Machine-learning estimates, not calculations

estimated r2SCAN+rVV10 run on AlInP2(100) [zincblende (110)] with a MgSiAs2(101) overlayer finished: work of separation = 1.07 J m-2
estimated r2SCAN+rVV10 run on MgBr2(0001) with a NbGe2(0001) overlayer (remark: this method failed a lab check: work of separation) finished: work of separation = 0.39 J m-2
estimated r2SCAN+rVV10 run on InSb(110) with an Ag(111) overlayer (remark: this method failed a lab check: work of separation) finished: work of separation = 1.1 J m-2
estimated r2SCAN+rVV10 run on P-31m BaSb2O6(10-12) on F-43m AlP(100) finished: work of separation = 2.74 J m-2
estimated r2SCAN+rVV10 run on RbDyO2(10-14) with a LiTl(110) overlayer (remark: this method failed a lab check: work of separation) finished: work of separation = 0.8 J m-2
estimated r2SCAN+rVV10 run on Fm-3m NiSi2(111) on Fm-3m NdTe(100) finished: work of separation = 1.56 J m-2
estimated r2SCAN+rVV10 run on NbGe2(10-11) with a ZrSiSe(001) overlayer finished: work of separation = 0.95 J m-2
estimated r2SCAN+rVV10 run on Nb2C(100) with a NiB(111) overlayer finished: work of separation = 3.63 J m-2
estimated r2SCAN+rVV10 run on YF3(111) with a Tm(0001) overlayer (remark: this method failed a lab check: work of separation) finished: work of separation = 1.41 J m-2
estimated r2SCAN+rVV10 run on MgAu(111) with a NbC(100) overlayer finished: work of separation = 1.54 J m-2
estimated r2SCAN+rVV10 run on BaNb7O9(001) with a MnPt(001) overlayer finished: work of separation = 2.32 J m-2
estimated r2SCAN+rVV10 run on trigonal SiO2(10-10) with a Na2Se(111) overlayer finished: work of separation = 1.23 J m-2
estimated r2SCAN+rVV10 run on Fddd RuAl2(111) on Fm-3m CdO(100) finished: work of separation = 2.28 J m-2
estimated r2SCAN+rVV10 run on I4/mmm TaNi2(001) on P-6m2 WN(10-12) finished: work of separation = 4.78 J m-2
estimated r2SCAN+rVV10 run on CeO2(111) with an YGa2(0001) overlayer (remark: this method failed a lab check: work of separation) finished: work of separation = 2.43 J m-2
estimated r2SCAN+rVV10 run on IrO2(110) with a V2B3(010) overlayer finished: work of separation = 4.46 J m-2
estimated r2SCAN+rVV10 run on Ni3P(110) with a MoC(10-10) overlayer finished: work of separation = 3.44 J m-2
estimated r2SCAN+rVV10 run on SnWO4(010) with a ZnO(11-20) overlayer finished: work of separation = 0.81 J m-2
estimated r2SCAN+rVV10 run on Cu3Au(111) bonded to C-terminated antiperovskite-structured Ti3AlC(001) (remark: this method has passed no lab check, and failed one on pairs that react) finished: work of separation = 2.81 J m-2
estimated r2SCAN+rVV10 run on AlSb(110) with a DyH2(111) overlayer (remark: this method failed a lab check: work of separation) finished: work of separation = 1.14 J m-2
estimated r2SCAN+rVV10 run on GaF3(01-12) with a Sr3P2O8(01-12) overlayer finished: work of separation = 1.23 J m-2
estimated r2SCAN+rVV10 run on Fm-3m Ag(100) on Pnma Cr3C2(100) finished: work of separation = 2.79 J m-2
estimated r2SCAN+rVV10 run on BaO2(001) with a WSi2(110) overlayer (remark: this method failed a lab check: work of separation) finished: work of separation = 2.26 J m-2
estimated r2SCAN+rVV10 run on Mo2N(001) with a ThP(100) overlayer finished: work of separation = 2.89 J m-2
estimated r2SCAN+rVV10 run on Si2N2O(100) with a TaN(11-20) [P-6m2] overlayer (remark: this method failed a lab check: work of separation) finished: work of separation = 3.59 J m-2
estimated r2SCAN+rVV10 run on I4/mmm NbPd3(112) on Fm-3m Cu(100) finished: work of separation = 3.49 J m-2
estimated r2SCAN+rVV10 run on P-3m1 MgAl2C2(0001) on P3221 CaIr2P2(0001) finished: work of separation = 1.85 J m-2
estimated r2SCAN+rVV10 run on Pm-3m Ni3Ge(100) on Fd-3m LuRh2(110) finished: work of separation = 4.31 J m-2
estimated r2SCAN+rVV10 run on Rb2HgO2(001) with a RuSi(100) overlayer finished: work of separation = 0.37 J m-2
estimated r2SCAN+rVV10 run on SiC2N4(111) with a Ti2GaN(0001) overlayer (remark: this method failed a lab check: work of separation) finished: work of separation = 2.31 J m-2
estimated r2SCAN+rVV10 run on Sr2PdO3(101) with a MoSi2(101) overlayer (remark: this method failed a lab check: work of separation) finished: work of separation = 0.93 J m-2
estimated r2SCAN+rVV10 run on Ta(100) with a Ti2Se(010) overlayer finished: work of separation = 3.66 J m-2